{"formula": "Si₁₋ₓGeₓ (x = 0.96875)/Si₁₋ₓGeₓ (x = 0.21875) heterojunction, (001) orientation, at the in-plane lattice constant of Ge", "xc": "ML-HSE06+SOC", "remark": "this method failed a lab check", "CBM of Si₀.₇₈₁₂₅Ge₀.₂₁₈₇₅ relative to Si₀.₀₃₁₂₅Ge₀.₉₆₈₇₅ [eV]": -0.62}
{"formula": "AlAs₁₋ₓSbₓ (x = 0.4375)/In₀.₁₈₇₅Al₀.₈₁₂₅As₀.₆₈₇₅Sb₀.₃₁₂₅ heterojunction, (001) orientation, at the in-plane lattice constant of In₀.₅₆₂₅Al₀.₄₃₇₅P", "xc": "ML-HSE06+SOC", "remark": "this method failed a lab check", "CBM of In₀.₁₈₇₅Al₀.₈₁₂₅As₀.₆₈₇₅Sb₀.₃₁₂₅ relative to AlAs₀.₅₆₂₅Sb₀.₄₃₇₅ [eV]": 0.04}
{"formula": "InₓGa₁₋ₓP (x = 0.0625)/Al₀.₇₅Ga₀.₂₅As₀.₈₇₅P₀.₁₂₅ heterojunction, (001) orientation, at the in-plane lattice constant of GaAs₀.₅P₀.₅", "xc": "ML-HSE06+SOC", "remark": "this method failed a lab check", "CBM of Al₀.₇₅Ga₀.₂₅As₀.₈₇₅P₀.₁₂₅ relative to In₀.₀₆₂₅Ga₀.₉₃₇₅P [eV]": -0.12}
{"formula": "In0.75Ga0.25As/GaAs0.4375Sb0.5625 on AlAs0.875Sb0.125(110)", "xc": "ML-HSE06+SOC", "remark": "this method failed a lab check", "CBM of GaAs₀.₄₃₇₅Sb₀.₅₆₂₅ relative to In₀.₇₅Ga₀.₂₅As [eV]": 0.59}
{"formula": "In₀.₁₂₅Ga₀.₈₇₅As₀.₂₅Sb₀.₇₅/MgSe heterojunction, (001) orientation, at the in-plane lattice constant of InAs", "xc": "ML-HSE06+SOC", "remark": "this method failed a lab check", "CBM of MgSe relative to In₀.₁₂₅Ga₀.₈₇₅As₀.₂₅Sb₀.₇₅ [eV]": 0.64}
{"formula": "In0.0625Ga0.9375N/Mg0.125Cd0.0625Zn0.8125O on Al0.5625Ga0.4375N(10−10)", "xc": "ML-HSE06+SOC", "remark": "this method failed a lab check", "CBM of Mg₀.₁₂₅Cd₀.₀₆₂₅Zn₀.₈₁₂₅O relative to In₀.₀₆₂₅Ga₀.₉₃₇₅N [eV]": -0.23}
{"formula": "Al₀.₉₃₇₅Ga₀.₀₆₂₅As₀.₃₁₂₅P₀.₆₈₇₅/In₀.₄₃₇₅Al₀.₁₂₅Ga₀.₄₃₇₅P heterojunction, (001) orientation, at the in-plane lattice constant of AlAs", "xc": "ML-HSE06+SOC", "remark": "this method failed a lab check", "CBM of In₀.₄₃₇₅Al₀.₁₂₅Ga₀.₄₃₇₅P relative to Al₀.₉₃₇₅Ga₀.₀₆₂₅As₀.₃₁₂₅P₀.₆₈₇₅ [eV]": 0.42}
{"formula": "AlₓGa₁₋ₓAs (x = 0.3125)/Al₀.₁₂₅Ga₀.₈₇₅As₀.₉₃₇₅Sb₀.₀₆₂₅ heterojunction, (001) orientation, at the in-plane lattice constant of GaAs", "xc": "ML-HSE06+SOC", "remark": "this method failed a lab check", "CBM of Al₀.₁₂₅Ga₀.₈₇₅As₀.₉₃₇₅Sb₀.₀₆₂₅ relative to Al₀.₃₁₂₅Ga₀.₆₈₇₅As [eV]": -0.19}